These calculated values have been blurred a little, so none is exact

monoclinic HfO2 (space group P21/c), Sr on Hf's site next to interstitial Li; approximate HSE06 (remark: the host may rearrange around Sr_Hf–Li_i(+2); a lower state of Sr_Hf–Li_i(+2) may be missing; the host may rearrange around Sr_Hf–Li_i(+1)); trap level Et − Ev (+2/+1): 0.39 eV
m-zirconium(IV) oxide, zirconium-site lanthanum; approximate HSE06; trap level Et − Ev (0/-1): 1.08 eV
A-lanthanum sesquioxide, hafnium–nitrogen defect pair (Hf_La–N_O); approximate HSE06 (remark: Hf_La–N_O(+5) may not be converged); trap level Et − Ev (+5/+3): 1.84 eV
beta-gallium sesquioxide (space group C2/m), carbon–lithium defect pair (C_O–Li_i); approximate HSE06 (remark: the host may rearrange around C_O–Li_i(+3); the host may rearrange around C_O–Li_i(+4)); trap level Et − Ev (+4/+3): 2.14 eV
red copper oxide (space group Pn-3m), magnesium–hydrogen defect pair (Mg_Cu–H_i); approximate HSE06 (remark: the host may rearrange around Mg_Cu–H_i(+1); the host may rearrange around Mg_Cu–H_i(0)); trap level Et − Ev (+1/0): -0.23 eV
α-aluminum(III) oxide, hafnium–hafnium defect pair (Hf_Al–Hf_Al); approximate HSE06; trap level Et − Ev (+1/0): 6.08 eV
4H-carborundum, complex formed by carbon-site fluorine and silicon-site vanadium; approximate HSE06 (remark: at or just beyond a band edge in HSE06); trap level Et − Ev (-1/-2): 2.61 eV
zinc-blende Si0.5Ge0.5 (space group F-43m), boron–vacancy defect pair (B_Si–V_Si), ordered alloy phase; approximate HSE06 (remark: B_Si–v_Si can rearrange into a lower defect); trap level Et − Ev (-1/-2): 1 eV
bixbyite diindium trioxide (space group Ia-3), carbon–carbon defect pair (C_O–C_O); approximate HSE06 (remark: a level of C_O–C_O may be missing); trap level Et − Ev (+4/+2): 1.36 eV
ordered Hf0.5Zr0.5O2 (space group Pc), aluminum–gallium defect pair (Al_Hf–Ga_Hf), ordered alloy phase; approximate HSE06 (remark: the host may rearrange around Al_Hf–Ga_Hf(0)); trap level Et − Ev (0/-2): 1.8 eV
rhombohedral lanthanum aluminium oxide, magnesium–vacancy defect pair (Mg_Al–V_Al); approximate HSE06 (remark: the host may rearrange around Mg_Al–v_Al(+2); the host may rearrange around Mg_Al–v_Al(0)); trap level Et − Ev (+2/0): -0.22 eV
hafnium(IV) silicate (space group I4_1/amd), silicon–yttrium defect pair (Si_Hf–Y_Hf); approximate HSE06; trap level Et − Ev (0/-1): 0.58 eV